TiGeO4 (space group I41md)
functional: ML-r2SCAN+rVV10
B0: 246 GPa

ZrCu2BaS4 (space group #140)
functional: ML-r2SCAN+rVV10
conduction-band effective mass: 0.9 m0

Nb2Rb4Cl5O2F5 (space group #25)
functional: ML-r2SCAN+rVV10
elastic shear modulus: 10 GPa

BeLuRbS3 (021) (space group #63)
functional: ML-r2SCAN+rVV10
ionization potential (IP): 5.1 eV